ML-DFT (r2SCAN) predicts that TiZnSb₂O₆ [P1] (evaluated at temperature T = 300 K) has a heat-capacity-weighted anharmonic linewidth (% of frequency) of 4.9.
ML-DFT (r2SCAN) predicts that Mg₂K₃F₇ [I4/mmm] (evaluated at temperature T = 300 K) has a heat-capacity-weighted anharmonic linewidth (% of frequency) of 3.6.
ML-DFT (r2SCAN) gives Mg3Bi2 [Ia-3] (at 300 K) a heat-capacity-weighted anharmonic linewidth (% of frequency) of 2.0.
ML-r2SCAN+rVV10 predicts that K2Ag2UTe4 [C2/m] (at 300 K) has a heat-capacity-weighted anharmonic linewidth (% of frequency) of 5.4.
ML-r2SCAN+U gives Bi₆Sn₄Mg₅S₈O₁₂ [P1̄] (evaluated at temperature T = 300 K) a heat-capacity-weighted anharmonic linewidth (% of frequency) of 4.4.
ML-DFT (r2SCAN) gives AuAgAl₂NbGd₂O₉ [P1̄] (evaluated at temperature T = 300 K) a heat-capacity-weighted anharmonic linewidth (% of frequency) of 2.6.
ML-DFT (r2SCAN) predicts that Mg₆Ge₂Si [Immm] (evaluated at temperature T = 300 K) has a heat-capacity-weighted anharmonic linewidth (% of frequency) of 1.1.
ML-DFT (r2SCAN) gives SnMgCu₂S₄ [I4̄2m] (evaluated at temperature T = 300 K) a heat-capacity-weighted anharmonic linewidth (% of frequency) of 2.6.
ML-DFT (r2SCAN) gives PtSrSO₆ [P6₃/m] (evaluated at temperature T = 300 K) a heat-capacity-weighted anharmonic linewidth (% of frequency) of 1.4.
ML-r2SCAN+rVV10 gives BiGdTe₃ [R3m] (evaluated at temperature T = 300 K) a heat-capacity-weighted anharmonic linewidth (% of frequency) of 1.7.
ML-DFT (r2SCAN) gives ordered TaIn₀.₂₅Ga₀.₇₅O₄ [Pnc2] (evaluated at temperature T = 300 K) a heat-capacity-weighted anharmonic linewidth (% of frequency) of 2.1.
ML-DFT (r2SCAN) predicts that HfYbNaO₄ [Pnma] (evaluated at temperature T = 300 K) has a heat-capacity-weighted anharmonic linewidth (% of frequency) of 2.4.